These notes report only estimates from a machine-learned model of what the named methods would give, not calculations or measurements. Some random noise has been added.

The ML-predicted DFT-HSE06 pair binding energy (energy released on pairing) for neutral pair from neutral constituents for the (Pd<sub>Sn</sub> + W<sub>i</sub>) complex in α-OSn is 1.05 eV.
Checked the ML-predicted DFT-HSE06 binding energy for 1L-WSe2 with substitutional Br on the Se site sitting right next to As occupying one Se site (remark: all defects neutral) and got about 2.2 eV.
[ML-predicted DFT-HSE06] The E_bind (neutral defects, isolated defects minus complex) for a nearest-neighbor Ge_La–Pdᵢ pair in A-La₂O₃ is 2.2 eV.
Within ML-predicted DFT-HSE06, the association energy for neutral defects (> 0 is attractive) for Mo_Ca-Cu_i in cubic CaF2 comes to about 0.2 eV.
For Y on Al's site next to interstitial Zn in rhombohedral LaAlO3 (R-3c), we find the ML-predicted DFT-HSE06 binding energy of the complex for neutral pair from neutral constituents (energy cost of separating the pair) to be 0.7 eV.
Checked the ML-predicted DFT-HSE06 binding energy for neutral pair from neutral constituents (positive = bound) for vanadium substituting for Ga complexed with a Zn-site vacancy in monoclinic InGaZnO4 (indium gallium zinc oxide) (P2/m, #10, an ordered alloy) and got 4.1 eV.
The ML-predicted DFT-HSE06 number for the binding energy for neutral defects (isolated defects minus complex) of a Cl–Te defect pair (Cl_S–Te_S) in 2H-tungsten disulfide (P63/mmc, #194) is 0.3 eV.
Here the E_bind (neutral pair from neutral constituents, energy released on pairing) for the Sb-Ti pair (Sb_O–Ti_i) in anatase (TiO2) is given by ML-predicted DFT-HSE06 as 1.4 eV.
With the ML-predicted DFT-HSE06 functional, the binding energy (positive if they attract) (between neutral defects) for tantalum at an interstitial site neighboring ruthenium at an interstitial site in cubic cadmium telluride works out to about 3.3 eV.
We consider the Bi-Sb pair (Bi_{S}–Sb_{Zn}) in zinc-blende ZnS (F4̄3m), for which the ML-predicted DFT-HSE06 Eb (isolated defects minus complex) for neutral pair from neutral constituents is 3.6 eV.
The ML-predicted DFT-HSE06 value of the binding energy (positive if they attract) (between neutral defects) for the nitrogen vacancy next to the tungsten interstitial in BN (F-43m) is 7.45 eV.
When a pair made of the Pt interstitial and the Ru interstitial in GaSb-I is treated with ML-predicted DFT-HSE06, the binding energy for neutral pair from neutral constituents (positive if bound) is about 1.06 eV.
Checked the ML-predicted DFT-HSE06 binding energy (positive if they attract) (between neutral defects) for Al on W's site next to interstitial Cl in 2H-WSe2 (P63/mmc) and got 1.36 eV.
For a vacancy–manganese defect pair (V_Ca–Mnᵢ) in cubic calcium fluoride (Fm3̄m), we find the ML-predicted DFT-HSE06 binding energy (positive if they attract) (between neutral defects) to be 10.29 eV.
